According to ML-r2SCAN meta-GGA, CaCrI3Br3 [I4/mmm] (remark: without LO-TO splitting) has a highest optical phonon frequency at Γ of 260 cm^-1.
At the ML-PBEsol+U level, Y2Sc3Ga2Sb6O21 [P2_1/c] (remark: without LO-TO splitting) shows a highest optical phonon frequency at Γ of 773 cm^-1.
According to ML-r2SCAN meta-GGA, Ag8Zn4In [C2/m] (remark: without LO-TO splitting) has a highest optical phonon frequency at Γ of 190 cm^-1.
At the ML-r2SCAN meta-GGA level, cadmium orthophosphate [P2_1/c] (remark: without LO-TO splitting) shows a highest optical phonon frequency at Γ of 1103 cm^-1.
According to ML-r²SCAN+rVV10, Sr12Te5S5O2 [C2/m] (remark: without LO-TO splitting) has a highest optical phonon frequency at Γ of 361 cm^-1.
At the ML-r2SCAN meta-GGA level, Y2ScNbO7 [Imma] (remark: without LO-TO splitting) shows a highest optical phonon frequency at Γ of 838 cm^-1.
According to ML-r2SCAN meta-GGA, Th15Po2Pd4O36 [P-1] (remark: without LO-TO splitting) has a highest optical phonon frequency at Γ of 662 cm^-1.
According to ML-r2SCAN meta-GGA, vanadyl arsenate [C2/c] (remark: without LO-TO splitting) has a highest optical phonon frequency at Γ of 1014 cm^-1.
At the ML-r2SCAN meta-GGA level, Ge4Si [P41212] (remark: without LO-TO splitting) shows a highest optical phonon frequency at Γ of 391 cm^-1.
At the ML-r²SCANh level, Na4Ga4Te3Se9 [Pnma] (remark: without LO-TO splitting) shows a highest optical phonon frequency at Γ of 288 cm^-1.
According to ML-r2SCAN meta-GGA, BaNi2O3 [Immm] (remark: without LO-TO splitting) has a highest optical phonon frequency at Γ of 573 cm^-1.
At the ML-r²SCAN+U level, Sr3V2O6 [P-1] (remark: without LO-TO splitting) shows a highest optical phonon frequency at Γ of 650 cm^-1.
At the ML-r²SCAN+rVV10 level, magnesium fluoride [P-3m1] (remark: without LO-TO splitting) shows a highest optical phonon frequency at Γ of 540 cm^-1.
At the ML-r²SCAN+U level, LaCrTeS6 [Cc] (remark: without LO-TO splitting) shows a highest optical phonon frequency at Γ of 406 cm^-1.
At the ML-r²SCAN+rVV10 level, KPtO(NO3)3 [P2_1] (remark: without LO-TO splitting) shows a highest optical phonon frequency at Γ of 1623 cm^-1.
At the ML-r2SCAN meta-GGA level, Mn5VNiB [Fm-3m] (remark: without LO-TO splitting) shows a highest optical phonon frequency at Γ of 608 cm^-1.
According to ML-HSE06 hybrid DFT, Sr2MgTe6O15 [P4_2/nbc] (remark: without LO-TO splitting) has a highest optical phonon frequency at Γ of 835 cm^-1.
At the ML-r2SCAN meta-GGA level, lanthana [P4/nmm] (remark: without LO-TO splitting) shows a highest optical phonon frequency at Γ of 525 cm^-1.
According to ML-r²SCAN+rVV10, C9H12BNO4 [P2_1] (remark: without LO-TO splitting) has a highest optical phonon frequency at Γ of 3382 cm^-1.
At the ML-r2SCAN meta-GGA level, Sc2AlF9 [P-3m1] (remark: without LO-TO splitting) shows a highest optical phonon frequency at Γ of 703 cm^-1.
According to ML-PBE0, Lu6PoO11 [Cmc21] (remark: without LO-TO splitting) has a highest optical phonon frequency at Γ of 673 cm^-1.
According to ML-r²SCAN+rVV10, C10H24BrNi2NaO5 [C2] (remark: without LO-TO splitting) has a highest optical phonon frequency at Γ of 3370 cm^-1.
At the ML-r2SCAN meta-GGA level, Sr7CdSn8F48 [Fm-3m] (remark: without LO-TO splitting) shows a highest optical phonon frequency at Γ of 628 cm^-1.
At the ML-r2SCAN meta-GGA level, NaCa2InTe4 [Pmn2_1] (remark: without LO-TO splitting) shows a highest optical phonon frequency at Γ of 210 cm^-1.